Estimated by a model fitted to DFT

compound; functional; remark; work of separation [J/m²]
Pm-3n V3Sn(110) on Pnma Ca2SiO4(100); ML-r2SCAN+rVV10; this method failed a lab check: work of separation; 1.91
LiPd (101̄1)/Mg (0001) interface; ML-r2SCAN+rVV10; -; 2.1
PtSn₂ (111)/SrF₂ (110) interface; ML-r2SCAN+rVV10; this method failed a lab check: work of separation; 0.42
TaAs (101)/V (110) interface; ML-r2SCAN+rVV10; -; 4.18
CuAu (101)/OsB₂ (210) (ruthenium diboride type) interface; ML-r2SCAN+rVV10; this method has passed no lab check, and failed one on pairs that react; 2.72
P6422 TaSi2(10-10) on Fm-3m PbTe(110); ML-r2SCAN+rVV10; this method failed a lab check: work of separation; 1.59
R-3m PdCoO2(0001) on P63/mmc CuS(0001); ML-r2SCAN+rVV10; -; 2.91
Ni (001)/LiCl (001) (rock salt type) interface; ML-r2SCAN+rVV10; this method failed a lab check: a work of adhesion's change between two substrates; 0.61
RbSmS₂ (101̄4)/MgTiO₃ (011̄2) interface; ML-r2SCAN+rVV10; -; 0.69
Zr (101̄0)/TbMg (111) interface; ML-r2SCAN+rVV10; -; 2.39
Pt₃Sn (111)/ZrO2-terminated BaZrO₃ (001) (cubic perovskite type) interface; ML-r2SCAN+rVV10; this method failed a lab check: a work of adhesion's change between two substrates; 1.14
VNi₃ (001)/In₂Ge₂O₇ (010) interface; ML-r2SCAN+rVV10; this method failed a lab check: work of separation; 2.82
CuAu₃ (100)/Na (110) interface; ML-r2SCAN+rVV10; -; 1.68
Sc₂C (011̄1)/SnO₂ (110) interface; ML-r2SCAN+rVV10; this method failed a lab check: work of separation; 3.35
Fm-3m Fe3Al(111) on P42/mmc PtS(100); ML-r2SCAN+rVV10; this method failed a lab check: work of separation; 3.07
Cu₂O (110)/Li₂Se (110) interface; ML-r2SCAN+rVV10; -; 1.21